# Predictions of a model fitted to DFT for possibly hypothetical materials

Q: What does ML-r2SCAN meta-GGA give for Pd6Ga5Ru (Immm, orthorhombic)?
A: The L* (CIELAB colour) is 80.

Q: What does ML-r2SCAN meta-GGA give for Ca2Y6Sc3Ge8Rh10 (P4/mmm, tetragonal)?
A: The elastic constant C11 is 188 GPa.

Q: What does ML-r2SCAN+rVV10 give for K2SnH6 (Fm-3m)?
A: The minimal lattice thermal conductivity (k_min) is 0.73 W/m-K.

Q: What does ML-r2SCAN meta-GGA give for Sc2Cu2Al3Ge (Cm)?
A: The elastic constant C12 is 60 GPa.

Q: What does ML-r2SCAN meta-GGA give for Sc4NbPt2 (Pc, monoclinic)?
A: The figure of merit ρ0λ is 29 ×10⁻¹⁶ Ω m².

Task: estimate the ML-r2SCAN meta-GGA result for TlAg11V12F72 (C2/m, monoclinic) (at 300 K).
Answer: frequency at which the normalised accumulated lattice thermal conductivity reaches 90% 196 1/cm

Q: What does ML-r2SCAN meta-GGA give for CuRh5Se8 (F-43m, cubic)?
A: The cell volume per atom is 20 Å^3/atom.

Q: What does ML-r2SCAN meta-GGA give for MgCo2Zn2 (I4/mmm, tetragonal)?
A: The width of the photon-energy range with hyperbolic dispersion is 0.00 eV.

Task: estimate the ML-r2SCAN meta-GGA result for PtAl4Ge5 (P-3m1).
Answer: small-sphere absorption in water over the 700–1350 nm range 4.8 μm²/μm³

Task: estimate the ML-r2SCAN+rVV10 and r2SCAN result for Bi4Te6C10Se5 (P1).
Answer: electron polaron binding energy 16 meV

Task: estimate the ML-r2SCAN meta-GGA result for ordered Ba0.75Sr0.25ZrO3 (I4mm, tetragonal).
Answer: CB1–CB2 separation 0.0 eV

Q: What does ML-r2SCAN meta-GGA give for Co6H2Si (P-62m)?
A: The vib. free energy (600 K) is -51 meV/atom.